Predictions of a model fitted to DFT (not simulated directly).

ThGe in P4/mmm, #123 / ML-GGA-PBEsol / bulk modulus B: 96 GPa
Er3SiSe2 in Immm / ML-r²SCAN+rVV10 / bulk modulus B: 84 GPa
SnGa2Mn in P3m1, #156 / ML-r²SCAN / bulk modulus B: 59 GPa
Ta4VW2SnS2 in P4/mmm / ML-r²SCAN / bulk modulus B: 99 GPa